Machine-learning estimates, not calculations

Task: estimate the surrogate r2SCAN+rVV10 result for the HfC(100) [Fm-3m]/Si<sub>2</sub>CN<sub>4</sub>(100) [Aea2] interface (remark: this method failed a lab check: work of separation).
Answer: work of separation 2.2 J/m²

Task: estimate the surrogate r2SCAN+rVV10 result for Cmm2 V2MoO8(010) on F-43m GaSb(110).
Answer: work of separation 0.7 J/m²

Task: estimate the surrogate r2SCAN+rVV10 result for Fm-3m SrSe(100) on Fm-3m PbS(100).
Answer: work of separation 0.9 J/m²

Task: estimate the surrogate r2SCAN+rVV10 result for the V<sub>2</sub>GaC(0001) [P6<sub>3</sub>/mmc]/MoTe<sub>2</sub>(0001) [P6<sub>3</sub>/mmc] interface (remark: this method failed a lab check: work of separation).
Answer: work of separation 1.8 J/m²

Q: What does surrogate r2SCAN+rVV10 give for Ce(111) on O-ended PdCoO2(0001) (delafossite structure) (remark: this method has passed no lab check, and failed one on pairs that react)?
A: The work of separation is 5.2 J/m².

Task: estimate the surrogate r2SCAN+rVV10 result for P42/mnm GeO2(100) on Fm-3m NaI(100).
Answer: work of separation 0.4 J/m²

Task: estimate the surrogate r2SCAN+rVV10 result for the YCrO<sub>3</sub>(001) [Pnma]/Bi<sub>2</sub>Al<sub>4</sub>O<sub>9</sub>(010) [Pbam] interface.
Answer: work of separation 0.9 J/m²

Q: What does surrogate r2SCAN+rVV10 give for P4/nmm LaCuOS(001) on F-43m CdS(110)?
A: The work of separation is 0.8 J/m².

Task: estimate the surrogate r2SCAN+rVV10 result for the Pd<sub>2</sub>B(010) [Pnnm]/Cu<sub>2</sub>ZnSiS<sub>4</sub>(010) [Pmn2<sub>1</sub>] interface (remark: this method failed a lab check: work of separation).
Answer: work of separation 1.1 J/m²

Task: estimate the surrogate r2SCAN+rVV10 result for the Ga<sub>3</sub>PO<sub>7</sub>(11-20) [R3m]/RbCl(100) [Fm-3m] interface.
Answer: work of separation 1.2 J/m²

Q: What does surrogate r2SCAN+rVV10 give for the HfTe<sub>2</sub>(0001) [P-3m1]/HfW<sub>2</sub>(111) [Fd-3m] interface?
A: The work of separation is 1.9 J/m².

Task: estimate the surrogate r2SCAN+rVV10 result for the Mo<sub>3</sub>Al<sub>2</sub>C(110) [P4<sub>1</sub>32]/Ti<sub>3</sub>B<sub>4</sub>(001) [Immm] interface.
Answer: work of separation 3.8 J/m²

Q: What does surrogate r2SCAN+rVV10 give for the SnTe(100) [Fm-3m]/B<sub>6</sub>As(10-11) [R-3m] interface?
A: The work of separation is 1.4 J/m².

Task: estimate the surrogate r2SCAN+rVV10 result for a MoSi2 (110)/Rb2PtCl6 (111) stack (remark: this method failed a lab check: work of separation).
Answer: work of separation 0.8 J/m²

Task: estimate the surrogate r2SCAN+rVV10 result for I4/mmm CaO2(001) on Cmcm Gd3NbO7(010).
Answer: work of separation 1 J/m²

Task: estimate the surrogate r2SCAN+rVV10 result for the TiTc(100) [Pm-3m]/AlN(10-10) [P6<sub>3</sub>mc] interface (remark: this method failed a lab check: work of separation).
Answer: work of separation 2.6 J/m²